Cr2SeS2 in P21/c, Sn on Cr's site; ML-HSE06 (remark: further charges may be stable); charge-state transition level (1-/0) referenced to the VBM: 0.8 eV
monoclinic KBaYSi2O7 in P21/c, Ag replacing K, in the growth limit that most favours this defect; ML-r2SCAN with HSE06 band edges (remark: further charges may be stable); formation energy with the Fermi level at midgap: 0.6 eV
trigonal MgSc2Cu2BiAu in P3m1; ML-r2SCAN; plasma frequency: 2.1 eV
monoclinic Ag8Al8SeS15(210) surface in C2, from the bulk band edges; ML-HSE06; ionization energy: 6.7 eV